Estimated by a model fitted to DFT

With estimated r2SCAN+rVV10, we obtain for V<sub>8</sub>N(110)/Si<sub>3</sub>Ge(110) [diamond structure (100)] (remark: this method failed a lab check: work of separation) a work of separation (WoS) of 3.85 J/m^2. With estimated r2SCAN+rVV10, we obtain for Ba<sub>2</sub>In<sub>2</sub>O<sub>5</sub>(100)/SiC(100) (F-43m) a work of separation (WoS) of 3.96 J/m^2. With estimated r2SCAN+rVV10, we obtain for Fm-3m Al(110) on Fm-3m Ir(111) a work of separation (WoS) of 4.57 J/m^2. Calculations on F-43m ScPdSb(110) on P-4m2 CdZnTe2(112) [zincblende (110)] with estimated r2SCAN+rVV10 yield a work of separation (WoS) of 1.53 J/m^2. Calculations on Ti<sub>3</sub>B<sub>4</sub>(001)/YCuO<sub>2</sub>(10-10) with estimated r2SCAN+rVV10 (remark: this method failed a lab check: work of separation) yield a work of separation (WoS) of 1.8 J/m^2. Calculations on Al<sub>3</sub>Sc(111)/Ta-terminated TaN(10−12) (tungsten carbide structure) with estimated r2SCAN+rVV10 (remark: this method has passed no lab check, and failed one on pairs that react) yield an interfacial cleavage energy of 3.1 J/m^2. Calculations on InTe(100)/K<sub>2</sub>MgH<sub>4</sub>(001) with estimated r2SCAN+rVV10 (remark: this method failed a lab check: work of separation) yield a work of separation (WoS) of 0.32 J/m^2. With estimated r2SCAN+rVV10, we obtain for ZnSe(110)/RuAs<sub>2</sub>(001) a work of separation (WoS) of 1.06 J/m^2.